Estimates, from a fitted model

# ML-estimated refraction index; ML-estimated Young's modulus [GPa]; ML-estimated thermal conductivity [W/mK]
Hf2Ba4Ge7O22: 1.8 114 1.84
Sb4Se3S2.99Te0.01: 4.2 36.3 0.95
AlISe: 2.2 19.8 1.95
orthorhombic Cr2GdHO8 (Pbcn): 2.0 61 2.48
CdH4Br3N: 1.8 19.6 0.90
monoclinic EuOH (P2_1/c): 2.3 86 3.16
K0.94Rb0.06InBr4: 1.7 13.4 0.59
Pt2In2O7: 2.6 232 12.4
Pb0.621Cd0.297Mn0.003Sr0.079F2: 1.7 61 0.78
lithium chlorate: 1.6 38.6 1.71
Co2SrAs6H4O14: 1.8 49.7 1.50
W2MnErClO6: 2.1 100 2.83
Pb3Fe2Ca3O12: 2.3 151 2.78
IO: 2.3 25.1 2.23
tetragonal TlLi2H4BrO4 (P4/nmm): 1.7 29.7 1.23
TiYNaO4: 2.0 163 2.36